# ML estimates for possibly hypothetical materials (not first-principles results)

GaPd7 (Fm-3m) by ML-DFT (PBEsol) → electrical resistivity at 300 K 15 μΩ cm
SrCa₂ZnO₄ (Cmcm), (041) facet by ML-r2SCAN meta-GGA → ionization energy 4.0 eV
Zn₃Ga₂CuPt₄ (C2/m) by ML-r2SCAN meta-GGA → bulk modulus 168 GPa
I4/mmm Gd2BiO2(001) on P-43m Cu3VSe4(100) by ML-r²SCAN+rVV10 with HSE06 band edges (remark: this method failed a lab check; 4f levels left out) → Schottky barrier Φ_n 0.5 eV